amorphous Ta67Hf21Sr9Sc3 oxide by ML-r2SCAN+rVV10 (remark: a learned potential made the glass) → volumetric mass density 7.68 g/cc
CrN(100)/Si(110) heterojunction, coincidence cell 2 by ML-r2SCAN+rVV10 with HSE06 band edges → valence band offset E_v(film) − E_v(substrate) -0.55 eV
a-(La2O3)0.481(HfO2)0.237(SiO2)0.148(MgO)0.133 by ML-r2SCAN with HSE06's shift (remark: a learned potential made the glass; this method failed a lab check) → estimated Tauc bandgap E_g 5.33 eV
LaPtO3 [C2/m, #12] by ML-r2SCANh → formation energy per atom -2.19 eV/atom
Cs4La3BiS8 [R-3m, #166], neutral V_La, La-rich by ML-r2SCAN+rVV10 → E_form 9.60 eV
MgAl2O4(100) with an IrO2(100) overlayer by ML-r2SCAN+rVV10 with HSE06 band edges (remark: this method failed a lab check) → Schottky barrier to the conduction band 4.11 eV
MgGe16Bi16Sb2Te40S4 [Cc] by ML-r²SCAN → clamped-ion dielectric permittivity ε(∞) 21.9
BaRh2Bi2 (010) surface [P21/m, #11] by ML-r2SCAN+rVV10 → work function φ 3.67 eV
AgRh2S4 [Fd-3m, #227] by ML-r²SCAN → formation energy per atom -0.50 eV/atom
MgBr2(0001)/ZnTe(110) heterojunction by ML-r2SCAN+rVV10 with HSE06 band edges → valence band offset E_v(film) − E_v(substrate) -2.54 eV
crystalline WAlC2/amorphous HfSiO4 stack, interfacial oxygen 4.5 nm⁻² by ML-r²SCAN (remark: a learned potential made the glass) → work per unit area to separate the interface without relaxation 1.93 J m-2
SiGe (78.125% Ge)–Si0.34375Ge0.5625Sn0.09375 heterointerface, pseudomorphic on Si0.625Ge0.375(001) by ML-HSE06 + SOC (remark: this method failed a lab check) → conduction band offset E_c(second layer) − E_c(first layer) -0.10 eV
a-Ge14As36Se34S16 (at.%) by ML-r2SCAN+D3 (remark: a learned potential made the glass) → per-atom formation energy -0.07 eV/atom
Pt [Fm-3m], dilute Tl solute by ML-r²SCAN → solution energy referenced to the solute's elemental chemical potential 0.06 eV
InAs with an amorphous Al0.5Y0.5O1.09N0.27 overlayer by ML-r2SCAN with hybrid band edges (remark: a learned potential made the glass; this method failed a lab check) → conduction band offset E_c(insulator) − E_c(semiconductor) 3.08 eV
Gd4Te7 [P-4m2, #115], Gd_Te + Te_Gd antisite pair, charge: 0 by ML-r²SCAN → formation energy of a close antisite pair 3.74 eV
MgHg2S3 [Imm2, #44], Tm_Hg by ML-r2SCAN+rVV10 with HSE06 band edges (remark: further charges may be stable; 4f levels left out) → charge-state transition level (+/0) referenced to the VBM 1.53 eV
amorphous Hf84Zr8Al8 oxide by ML-r2SCAN+rVV10 (remark: a learned potential made the glass) → energy of formation ΔE_f -3.70 eV/atom
CsCBr4HO5 [Cc, #9] by ML-HSE → estimated E_g 4.00 eV
NaBr(100) grown on cubic ZnS(100) by ML-r2SCAN+rVV10 (remark: this method failed a lab check) → ideal work of separation (W_sep) 0.44 J m-2
silver tetrafluoroaurate [I4/mcm, #140], O_F by ML-r2SCAN with HSE06 band edges (remark: further charges may be stable) → charge-state transition level (0/-) referenced to the VBM 2.09 eV
Si5Sn3 [Pm, #6] by ML-r²SCAN → estimated E_g 0.00 eV
a-Hf0.65Si0.2B0.15O0.943N0.655 by ML-r2SCAN with HSE06's shift (remark: a learned potential made the glass; this method failed a lab check) → estimated Tauc bandgap E_g 3.79 eV
Zr2Pt2In [P4/mbm], (211) surface by ML-r²SCAN → surface energy γ 1.58 J m-2
C3H10N10O [P-1] by ML-r²SCAN → CBM effective mass 9.6 m0
Sc4C2N (001) surface [I4/mmm, #139] by ML-BEEF-vdW, on RPBE's structures → E_ads(O) from BEEF-vdW -2.51 eV
a-Ge13As9Te16S62 (at.%) by ML-HSE (remark: a learned potential made the glass) → estimated bandgap without tail states 2.34 eV
Ti2Cu2Ge3B2Pt6 [C2/m], (110) surface by ML-r²SCAN → work function φ 4.79 eV
amorphous Al51Si31Y18 oxide by ML-r²SCAN (remark: a learned potential made the glass) → estimated band gap including tail states 4.48 eV
a-(SiO2)0.486(Al2O3)0.156(BaO)0.197(ZrO2)0.162 by ML-r2SCAN+rVV10 (remark: a learned potential made the glass) → Young's modulus E 73 GPa
KTm3Np2NiS6 (041) surface [Cmmm, #65] by ML-r2SCAN+rVV10 → surface energy γ 0.86 J m-2
ZrTiSi2CO10 [P1, #1], at 300 K by ML-r²SCAN → isotopically pure lattice thermal conductivity 3.7 W/mK